# ML estimates for known or invented materials (not simulated directly)

With ML-DFT-r2SCAN, we obtain for hexagonal Hf<sub>2</sub>As<sub>3</sub>Fe [P6<sub>3</sub>/mmc, No. 194] a formation energy from the elements of -0.73 eV/atom.

With ML-DFT-r2SCAN, we obtain for the (10-10) surface of Mg2Ta3VW2 [P3] a surface energy of 2.05 J m⁻².

Calculations on tetragonal BaCa<sub>3</sub>Ga<sub>2</sub>Nb<sub>2</sub>O<sub>12</sub>(001) [P4<sub>2</sub>/mcm, No. 132] with ML-DFT-r2SCAN yield a surface energy of 1.22 J m⁻².

Calculations on trigonal Y<sub>4</sub>Pt<sub>2</sub>Au<sub>3</sub> [P-3m1, No. 164] with ML-DFT-r2SCAN yield a plasma frequency of 3.70 eV.

Calculations on tetragonal LaYAs<sub>2</sub> [P4/mmm, No. 123] with ML-DFT-HSE06 yield a predicted electronic band gap of 0.00 eV.

With ML-DFT-r2SCAN, we obtain for Pd12ZnBi3 [P4/mmm] a formation energy from the elements of -0.28 eV/atom.

Calculations on hexagonal CaLaNi<sub>10</sub>(30-31) [P6/mmm, No. 191] with an ML model of the study of adsorption in HSE06+D4 (starting from r2SCAN's structures) yield a ΔE<sub>ads</sub> of H (HSE06-D4) of -1.03 eV.

With ML-r2SCAN+rVV10 with HSE06 band edges, we obtain for C2/c SrSiO3(10-1) on Fm-3m PbTe(110) a hole barrier from SrSiO<sub>3</sub> into PbTe of -3.66 eV.

Calculations on Sr20Sb5As3P2O5 [P41] with ML-DFT-HSE06 yield a predicted electronic band gap of 1.62 eV.

Calculations on triclinic BVO<sub>3</sub> [P-1, No. 2] with ML-r2SCAN+U and HSE06 yield a static dielectric constant of 9.4.

Calculations on technetium in copper at 550 K with ML-DFT-r2SCAN yield a free energy of grain boundary segregation of -0.30 eV.

Calculations on CuAu(101) on LiYF4(101) (scheelite structure) with ML-r2SCAN+rVV10 (remark: this method failed a lab check) yield a work of separation (WoS) of 0.42 J m⁻².

Calculations on Cl incorporated on the O sublattice (ClO) in orthorhombic SrSc<sub>2</sub>O<sub>4</sub> [Cmcm, No. 63] with ML-DFT-HSE06 (remark: further charges may be stable) yield a trap level E<sub>t</sub> − E<sub>v</sub> (1+/0) of 4.46 eV.

With ML-DFT-HSE06, we obtain for orthorhombic YMnFeO<sub>5</sub>(100) [Pbam, No. 55] (from the bulk band edges) a VBM depth below vacuum of 6.31 eV.

With ML-r2SCAN+rVV10, we obtain for amorphous Sn73Ga23Ge4 oxide (remark: a learned potential made the glass) a modulus of elasticity in tension of 128 GPa.

With ML-DFT-r2SCAN, we obtain for trigonal Ca<sub>6</sub>IrPt(10-12) [P-31c, No. 163] a surface energy of 0.62 J m⁻².

With ML-DFT-r2SCAN, we obtain for lithium in silver at 800 K a free energy of grain boundary segregation of -0.09 eV.

With ML-r2SCAN+rVV10, we obtain for CsAgThS3 [P21/m] a m<sub>h</sub> of 2.02 m_e.

Calculations on tetragonal Sn<sub>2</sub>CoSi [P4/mmm, No. 123] with ML-DFT-r2SCAN yield a formation energy from the elements of 0.18 eV/atom.

Calculations on the La–Pd antisite pair in hexagonal LaPd<sub>5</sub> [P6/mmm, No. 191] (charge: 0) with ML-DFT-r2SCAN yield a formation energy of a close antisite pair of 2.87 eV.

Calculations on Al incorporated on the Mg sublattice (AlMg) in tetragonal ordered Mg<sub>0.4</sub>Cd<sub>0.6</sub>Se [I-4m2, No. 119] with an ML model of the study of a defect (r2SCAN+rVV10, against HSE06's band edges, with one trapped carrier's self-interaction removed) (remark: further charges may be stable) yield a ΔE<sub>f</sub> of the defect at midgap under optimal growth conditions for its formation of -0.57 eV.

Calculations on monoclinic GaTi<sub>2</sub>VO<sub>8</sub> [P2/c, No. 13] with ML-r2SCAN+U (remark: without LO-TO splitting) yield a highest phonon wavenumber at q = 0 (without LO–TO splitting) of 848 cm^-1.

Calculations on tetragonal Mn<sub>2</sub>IrPt<sub>9</sub>(110) [P4/mmm, No. 123] with ML-DFT-r2SCAN yield a surface energy of 2.11 J m⁻².

Calculations on a Ge channel with an a-Si<sub>0.8</sub>Nb<sub>0.2</sub>O<sub>1.8</sub>As<sub>0.2</sub> dielectric with ML-r2SCAN with hybrid band edges (remark: a learned potential made the glass; this method failed a lab check) yield a CBO (barrier for electrons) of 2.73 eV.

With ML-DFT-r2SCAN, we obtain for orthorhombic AgScSnS<sub>4</sub> [Imma, No. 74] a m<sub>h</sub> of 0.82 m_e.

Calculations on tetragonal CaGa<sub>2</sub>Pt<sub>23</sub>Au<sub>6</sub> [I4/mmm, No. 139] with ML-PBEsol + SOC yield a room-temperature resistivity of 32.4 μΩ·cm.

Calculations on Hf4SiC2 [Cmcm] with ML-r2SCAN+rVV10 yield a modulus of rigidity of 122 GPa.

Calculations on orthorhombic KCdPO<sub>4</sub>(010) [Cmcm, No. 63] with ML-DFT-r2SCAN yield a surface energy of 0.47 J m⁻².

With ML-DFT-r2SCAN, we obtain for monoclinic ordered Ta<sub>0.5</sub>Nb<sub>2.5</sub>S<sub>4</sub>(20-1) [Pm, No. 6] a surface energy of 0.85 J m⁻².

Calculations on a neutral O monovacancy (VO) in monoclinic PdS<sub>2</sub>O<sub>7</sub> [P2<sub>1</sub>/c, No. 14] (O-rich limit) with ML-DFT-r2SCAN yield a defect formation enthalpy ΔH<sub>f</sub> of 2.16 eV.

With ML-r2SCAN+rVV10, we obtain for monoclinic Ba<sub>9</sub>GeAs<sub>3</sub>N<sub>4</sub>(010) [Cc, No. 9] a VBM depth below vacuum of 2.27 eV.

With ML-HSE06 + SOC, we obtain for the Al<sub>0.8125</sub>Ga<sub>0.1875</sub>P<sub>0.375</sub>Sb<sub>0.625</sub>–In<sub>0.5</sub>Al<sub>0.4375</sub>Ga<sub>0.0625</sub>As heterointerface (substrate: InP(001)) (remark: this method failed a lab check) an electron barrier from Al<sub>0.8125</sub>Ga<sub>0.1875</sub>P<sub>0.375</sub>Sb<sub>0.625</sub> into In<sub>0.5</sub>Al<sub>0.4375</sub>Ga<sub>0.0625</sub>As of -0.39 eV.